Values estimated by a neural network (not calculations)

With ML-r2SCAN, we obtain for a-(Ga$_2$O$_3$)$_{0.274}$(ZnO)$_{0.42}$(SnO$_2$)$_{0.306}$ (remark: a learned potential made the glass) a static dielectric constant of 13.1. With ML-r2SCAN, we obtain for a-(HfO$_2$)$_{0.495}$(MgO)$_{0.258}$(TiO$_2$)$_{0.216}$(La$_2$O$_3$)$_{0.031}$ (remark: a learned potential made the glass) a static dielectric constant of 19.6. With ML-r2SCAN, we obtain for a-Ba$_{0.57}$P$_{0.43}$O$_{1.258}$N$_{0.258}$ (remark: a learned potential made the glass) a static dielectric constant of 11.8. With ML-r2SCAN, we obtain for amorphous Si59C41 at 2.376 g/cm³ (remark: a learned potential made the glass) a static dielectric constant of 14.5. Calculations on a-Si$_{0.81}$Al$_{0.1}$Ba$_{0.09}$O$_{0.383}$N$_{0.985}$ with ML-r2SCAN (remark: a learned potential made the glass) yield a static dielectric constant of 8.8. Calculations on a-(SiO$_2$)$_{0.894}$(Y$_2$O$_3$)$_{0.064}$(MgO)$_{0.043}$ with ML-r2SCAN (remark: a learned potential made the glass) yield a static dielectric constant of 5.26. With ML-r2SCAN, we obtain for a-(In$_2$O$_3$)$_{0.538}$(SnO$_2$)$_{0.277}$(SiO$_2$)$_{0.185}$ (remark: a learned potential made the glass) a static dielectric constant of 14.5. Calculations on amorphous B75P25 oxide with ML-r2SCAN (remark: a learned potential made the glass) yield a static dielectric constant of 4.02. With ML-r2SCAN, we obtain for a-Si$_{0.77}$B$_{0.23}$O$_{0.718}$N$_{0.778}$ (remark: a learned potential made the glass) a static dielectric constant of 5.71. Calculations on a-(HfO$_2$)$_{0.415}$(TeO$_2$)$_{0.319}$(TiO$_2$)$_{0.202}$(La$_2$O$_3$)$_{0.064}$ with ML-r2SCAN (remark: a learned potential made the glass) yield a static dielectric constant of 19.4. Calculations on a-(Al$_2$O$_3$)$_{0.493}$(GeO$_2$)$_{0.269}$(WO$_3$)$_{0.239}$ with ML-r2SCAN (remark: a learned potential made the glass) yield a static dielectric constant of 8.6. With ML-r2SCAN, we obtain for a-(Al$_2$O$_3$)$_{0.537}$(Li$_2$O)$_{0.315}$(SiO$_2$)$_{0.148}$ (remark: a learned potential made the glass) a static dielectric constant of 7.6.